# Estimates from a network trained on simulations

amorphous SiO₂/HfO₂ with a mixed-oxide dipole layer (75% Lu, 25% Sc)
functional: ML-r2SCAN
remark: a learned potential made the glass; this method failed a lab check; the HfO2 is largely crystalline
gate threshold voltage shift: -0.216 V